Sr3Ba21H10F38(001) slab (space group No. 8), from the bulk band edges / ML-r²SCAN / ionization potential 4.9 eV
TiBeLiCl7 (space group No. 146) / ML-r²SCAN / predicted band gap 2.5 eV
AuGeSe3 (space group No. 14) / ML-r²SCAN+rVV10 (remark: without LO-TO splitting) / maximum zone-center phonon frequency (no LO-TO splitting) 295 cm-1
Sn2MgO5 (space group No. 63), Li substituting for Mg, in the growth regime where the defect forms most readily / ML-r²SCAN with HSE06 band edges (remark: further charges may be stable) / defect formation energy with EF halfway between the VBM and CBM 1.3 eV
AlMoAuSCl5 (space group P-42c), at 300 K / ML-r²SCAN / lattice thermal conductivity without isotope scattering 0.6 W/mK
Hg6Te5S (space group No. 156), neutral vacant Hg site, Hg-rich growth conditions / ML-r²SCAN+rVV10 / formation energy E_f 1.1 eV
monolayer MoSe2/VTe2 / ML-r²SCAN+rVV10 / Wad (unrelaxed) 0.3 J/m²
glassy HfO2-WO3 (32 mol% WO3, balance HfO2) / ML-r²SCAN with HSE06's shift (remark: a learned potential made the glass; this method failed a lab check) / predicted Eg (Tauc) 4.1 eV
cubic BP(110)/monoclinic BiSe2(10-1) heterointerface / ML-r²SCAN+rVV10 with HSE06 band edges / valence band offset of BP with respect to BiSe2 -0.3 eV
RbAsS6 (space group No. 7) / ML-r²SCAN / bulk elastic modulus 10 GPa
Fe2Ru3Ge (space group R-3m) / ML-r²SCAN / predicted band gap 0.0 eV
P in Ru at 800 K / ML-r²SCAN / free energy of solute segregation to grain boundaries -1.4 eV
Cd2Y13(01-1) slab (space group No. 2) / ML-r²SCAN+rVV10 / vacuum work function 3.3 eV
NaSbO3/BaxCa1−xGeO3 (x = 0.5) heterojunction (substrate: Ba0.5Ca0.5GeO3(001)) / an ML model of a dielectric-dependent hybrid + spin-orbit coupling (remark: this method failed a lab check) / conduction band offset of Ba0.5Ca0.5GeO3 with respect to NaSbO3 -0.7 eV
TmY3La4O12 (space group No. 155), neutral vacant O site, O-rich growth conditions / ML-r²SCAN+rVV10 / formation energy E_f 6.8 eV
amorphous Si0.5Ta0.5O1.93N0.21/4H-SiC interface / ML-r²SCAN with hybrid band edges (remark: a learned potential made the glass; this method failed a lab check) / ΔEc (barrier for electrons) 0.8 eV
VLa2NaO6 (space group No. 42) / ML-r²SCAN (remark: without LO-TO splitting) / maximum zone-center phonon frequency (no LO-TO splitting) 860 cm-1
BaLiAs (space group No. 187), vanadium substituting for As / ML-r²SCAN+rVV10 with HSE06 band edges (remark: further charges may be stable) / acceptor ionization energy (0/−1) 0.9 eV
MgGa3SnP5 (space group P1) / ML-G0W0 from HSE06 with spin-orbit coupling / predicted band gap 2.4 eV
Pm-3m VRh3(100) on Im-3m Ta(110) / ML-r²SCAN+rVV10 (remark: this method failed a lab check) / interface separation energy 6.0 J/m²
AgHfSi2O7 (space group C2) / ML-r²SCAN / hole mass 5 mₑ
ZnRh3 (space group No. 221), one rhodium and one zinc atom with their lattice sites swapped, charge: 0 / ML-r²SCAN / defect formation energy E_form of a closely spaced antisite pair 0.3 eV
Er5Ge7Mo2C (space group No. 12), Va_Ge migration, path: the easiest / ML-r²SCAN on a learned potential's paths / diffusion energy barrier 0.7 eV
Pd7Rh16Mo(11-2) slab (space group No. 8) / ML-r²SCAN / γ_surf 2.1 J/m²
CoAl(110) on GaN(10−10) (wurtzite structure) / ML-r²SCAN+rVV10 (remark: this method failed a lab check) / work of interfacial separation per unit area 2.2 J/m²
cubic ScPt(110) grown on monoclinic TaSb2(10-1) / ML-r²SCAN+rVV10 (remark: this method failed a lab check) / interface separation energy 1.7 J/m²
In0.5Al0.375Ga0.125As/Al0.25Ga0.75As0.3125Sb0.6875 heterojunction (substrate: InP(001)) / ML-HSE06 + spin-orbit coupling (remark: this method failed a lab check) / valence band offset of In0.5Al0.375Ga0.125As with respect to Al0.25Ga0.75As0.3125Sb0.6875 -0.7 eV
interface between crystalline Ir3Ta and amorphous HfO2 / ML-r²SCAN (remark: a learned potential made the glass; this method failed a lab check) / effective work function of the metal on the dielectric 4.5 eV
Hf12Ta6Ga5Si9B4 (space group R3m), Ga migration by the vacancy mechanism, path: the easiest / ML-r²SCAN on a learned potential's paths / diffusion energy barrier 1.4 eV
C12H17IO3 (space group No. 4) / ML-r²SCAN / static dielectric constant ε0 3.9
Rh4NiCa2B4(011) slab (space group No. 69) / ML-r²SCAN / γ_surf 1.9 J/m²
Rh(001) on Mo2C(110) (ζ-Fe2N structure) / ML-r²SCAN+rVV10 (remark: this method failed a lab check) / work of interfacial separation per unit area 5.0 J/m²